C<sub>17</sub>H<sub>14</sub>S [P-1] by ML-r2SCAN+rVV10 -> electron effective mass m* 5 mₑ
Bi<sub>31</sub>GdO<sub>16</sub>Se<sub>32</sub> [P4mm] by ML-r2SCAN+rVV10 -> electron effective mass m* 0.23 mₑ
Ag7PtO14F11 [P-1] by ML-r2SCAN+rVV10 -> electron effective mass m* 6 mₑ
La18Fe12O41 [Cm] by ML-r2SCAN+U -> electron effective mass m* 8 mₑ
SrYbFe4O7 [P21] by ML-r2SCAN+U -> electron effective mass m* 32 mₑ
CuZnF<sub>5</sub> [C2/c] by ML-r2SCAN meta-GGA -> electron effective mass m* 3 mₑ
SnGe<sub>3</sub>Cl<sub>6</sub>F<sub>2</sub> [P-42<sub>1</sub>m] by ML-r2SCAN+U+rVV10 -> electron effective mass m* 1.0 mₑ
CaAlO(CO3)F [Pcca] by ML-r2SCAN meta-GGA -> electron effective mass m* 0.8 mₑ
Y<sub>2</sub>CaSnO<sub>6</sub> [R3] by ML-r2SCAN+U -> electron effective mass m* 0.5 mₑ
UKCl<sub>5</sub> [C2/c] by ML-r2SCAN+U+rVV10 -> electron effective mass m* 20 mₑ
HfZrGe2S8 [I-4m2] by ML-r2SCAN meta-GGA -> electron effective mass m* 0.8 mₑ
C<sub>6</sub>H<sub>11</sub>Cl<sub>13</sub>N<sub>2</sub>Zn<sub>6</sub> [C2] by ML-r2SCAN+rVV10 -> electron effective mass m* 0.9 mₑ